Machine-learning estimates, not calculations

{"compound": "columbite MgNb2O6(100) covered by tetragonal Mo2B(101)", "method": "surrogate r2SCAN+rVV10", "remark": "this method failed a lab check: work of separation", "separation work [J/m²]": 1.48}
{"compound": "L10 MnPt(110) covered by WC-type MoP(10-10)", "method": "surrogate r2SCAN+rVV10", "separation work [J/m²]": 3.12}
{"compound": "Fd-3m YRh2(111) on Cmcm CaAg(010)", "method": "surrogate r2SCAN+rVV10", "separation work [J/m²]": 2.25}
{"compound": "Pbcn FeAl3Si2(001) on I4/mmm Pa(110)", "method": "surrogate r2SCAN+rVV10", "separation work [J/m²]": 3.24}
{"compound": "I4/mmm TiGa3(112) on I41md TaAs(001)", "method": "surrogate r2SCAN+rVV10", "separation work [J/m²]": 3.97}
{"compound": "P63/mmc Co(10-11) on Pm-3m SmRh(111)", "method": "surrogate r2SCAN+rVV10", "separation work [J/m²]": 3.28}
{"compound": "hexagonal SrAs(10-10) covered by tetragonal ZnCN2(110)", "method": "surrogate r2SCAN+rVV10", "separation work [J/m²]": 0.93}
{"compound": "Pm-3n Nb3Au(111) on Fm-3m Pt(111)", "method": "surrogate r2SCAN+rVV10", "separation work [J/m²]": 5.22}
{"compound": "cubic ZnAl2O4(110) covered by orthorhombic ScAlO3(100)", "method": "surrogate r2SCAN+rVV10", "separation work [J/m²]": 1.84}
{"compound": "cubic NiAl(111) covered by rock-salt PaAs(100)", "method": "surrogate r2SCAN+rVV10", "separation work [J/m²]": 2.72}
{"compound": "tetragonal V8N(110) covered by hexagonal Sr(0001)", "method": "surrogate r2SCAN+rVV10", "separation work [J/m²]": 1.82}
{"compound": "tetragonal AgLaOS(001) covered by cubic LuMg(100)", "method": "surrogate r2SCAN+rVV10", "remark": "this method failed a lab check: work of separation", "separation work [J/m²]": 3.13}
{"compound": "Pm-3m Sc3InN(111) on P4/nmm CuMnAs(100)", "method": "surrogate r2SCAN+rVV10", "separation work [J/m²]": 2.46}
{"compound": "Pm-3n Nb3Te(111) on Fm-3m Mg2Si(111)", "method": "surrogate r2SCAN+rVV10", "remark": "this method failed a lab check: work of separation", "separation work [J/m²]": 2.55}
{"compound": "Al(111) on SrSnO3(001)", "method": "surrogate r2SCAN+rVV10", "remark": "this method failed a lab check: a work of adhesion's change between two substrates", "ideal work of separation (W_sep) [J/m²]": 2.23}
{"compound": "cubic Gd2O3(110) covered by cubic Dy2O3(110)", "method": "surrogate r2SCAN+rVV10", "separation work [J/m²]": 2.59}
{"compound": "hexagonal VB2(10-12) covered by cubic BaNbO3(100)", "method": "surrogate r2SCAN+rVV10", "separation work [J/m²]": 3.52}
{"compound": "Fd-3m LuRh2(110) on P63/mmc Ti3Al(0001)", "method": "surrogate r2SCAN+rVV10", "separation work [J/m²]": 4.83}
{"compound": "I4/m Ti5Te4(110) on Fm-3m SrO(100)", "method": "surrogate r2SCAN+rVV10", "remark": "this method failed a lab check: work of separation", "separation work [J/m²]": 0.72}
{"compound": "tetragonal BaNb7O9(001) covered by cubic TiRu(110)", "method": "surrogate r2SCAN+rVV10", "separation work [J/m²]": 2.22}
{"compound": "Ni(111) on TiO2-ended SrTiO3(001) (cubic perovskite structure)", "method": "surrogate r2SCAN+rVV10", "remark": "this method failed a lab check: a work of adhesion's change between two substrates", "ideal work of separation (W_sep) [J/m²]": 1.55}
{"compound": "AgMg(110) on Pd-ended PdCoO2(0001)", "method": "surrogate r2SCAN+rVV10", "remark": "this method has passed no lab check, and failed one on pairs that react", "ideal work of separation (W_sep) [J/m²]": 3.82}
{"compound": "cubic GaSb(111)B covered by CsCl-type TmTl(111)", "method": "surrogate r2SCAN+rVV10", "remark": "this method failed a lab check: work of separation", "separation work [J/m²]": 2.12}
{"compound": "hexagonal Nb4AlC3(0001) covered by trigonal IrGe4(0001)", "method": "surrogate r2SCAN+rVV10", "separation work [J/m²]": 3.99}
{"compound": "tetragonal AgAlSe2(103) covered by tetragonal CuInSe2(103)", "method": "surrogate r2SCAN+rVV10", "separation work [J/m²]": 1.19}
{"compound": "fcc Cu(100) covered by fcc Ag(100)", "method": "surrogate r2SCAN+rVV10", "separation work [J/m²]": 2.77}
{"compound": "wurtzite-derived Mg2PN3(100) covered by cubic LuPd(100)", "method": "surrogate r2SCAN+rVV10", "remark": "this method failed a lab check: work of separation", "separation work [J/m²]": 1.82}
{"compound": "C2/m Nb6C5(11-1) on Fm-3m NbN(100)", "method": "surrogate r2SCAN+rVV10", "separation work [J/m²]": 3.16}
{"compound": "Rh(111) on NbC(001)", "method": "surrogate r2SCAN+rVV10", "remark": "this method has passed no lab check, and failed one on pairs that react", "ideal work of separation (W_sep) [J/m²]": 3.64}
{"compound": "tetragonal BaO2(001) covered by tetragonal BaNb7O9(001)", "method": "surrogate r2SCAN+rVV10", "remark": "this method failed a lab check: work of separation", "separation work [J/m²]": 0.94}
{"compound": "orthorhombic BiF3(100) covered by monoclinic CaGa4O7(20-1)", "method": "surrogate r2SCAN+rVV10", "separation work [J/m²]": 1.5}
{"compound": "orthorhombic GeF2(100) covered by trigonal TiSe2(0001)", "method": "surrogate r2SCAN+rVV10", "remark": "this method failed a lab check: work of separation", "separation work [J/m²]": 0.18}